Rough figures, taken from calculations and perturbed at random

* HfO2 (space group Pca21), complex of a F_O substitution and substitutional Si on the Hf sublattice: approximate HSE06 (remark: some electrons of F_O–Si_Hf(-2) may be the host's own) binding energy (attraction positive) for F_O(0) + Si_Hf(-2) → F_O–Si_Hf(-2) 1.29 eV
* GaN (space group P63mc), P interstitial [-1], wurtzite: approximate r2SCAN (remark: In r2SCAN a form with the displaced host atom further from the guest, or the host further rearranged, lies up to 0.5 eV below the lowest compact form) migration barrier (within the (0 0 1) plane) 1.21 eV
* 4H-SiC, Si substituting for C next to a Ti_Si substitution: approximate HSE06 defect-pair binding energy for Si_C(0) + Ti_Si(0) → Si_C–Ti_Si(0) 0.81 eV
* Al2O3 (space group R-3c), C_O with a neighbouring V_O in charge state 0, corundum: approximate HSE06 energy barrier for diffusion (excluding formation) (in all three dimensions) 2.55 eV